* (100)-oriented Au3 Cs2 O5 Zn15 surface in No. 62: ML-r2SCAN+rVV10 work function 3.11 eV